Rough figures, taken from calculations and perturbed at random

formula & symmetry & case & functional & remark & result \\
\hline
rhombohedral perovskite LAO & - & N substituting for O paired with Ca substituting for La & approximate HSE06 & - & binding energy (positive if they attract) (Ca_La(-1) + N_O(+3) → Ca_La–N_O(+2)) 0.33 eV \\
monoclinic gallium(III) oxide & - & Zr substituting for Ga paired with Ti substituting for Ga & approximate HSE06 & - & binding energy (positive if they attract) (Ti_Ga(+1) + Zr_Ga(+1) → Ti_Ga–Zr_Ga(+2)) -0.25 eV \\
2H-tungsten disulfide & P63/mmc, no. 194 & H in an interstitial position paired with Ta substituting for W & approximate HSE06 & - & binding energy (positive if they attract) (Ta_W(-1) + H_i(+1) → Ta_W–H_i(0)) 0.3 eV \\
4H-silicon carbide & - & vacancy on the Si sublattice paired with Al substituting for Si & approximate HSE06 & Al_Si–v_Si(0) can rearrange into a lower defect; Al_Si–v_Si(-1) can rearrange into a lower defect; Al_Si–v_Si can rearrange into a lower defect & transition level below conduction band (0/-1) 2.54 eV \\
zinc-blende gallium phosphide & F-43m, no. 216 & vacancy on the Ga sublattice paired with S substituting for P & approximate HSE06 & - & transition level below conduction band (-1/-2) 1.47 eV \\
SiGe & F-43m & Br migration by the interstitial mechanism, ordered zinc-blende, charge +1 & approximate HSE06 & At the highest saddle the closed shell isn't the lowest electronic state & migration barrier (in all three dimensions) 2.52 eV \\
silicon-I & - & Na in an interstitial position paired with substitutional Ga & approximate HSE06 & - & binding energy (positive if they attract) (between neutral defects) 2.15 eV \\
m-hafnia & - & Cu in an interstitial position paired with Al substituting for Hf & approximate HSE06 & - & binding energy (positive if they attract) (Al_Hf(-1) + Cu_i(+2) → Al_Hf–Cu_i(+1)) 1.47 eV \\